At the ML-r2SCAN+U level, the (100) surface of Mn3(PO4)2 [P4332] shows an ionization potential of 6.08 eV.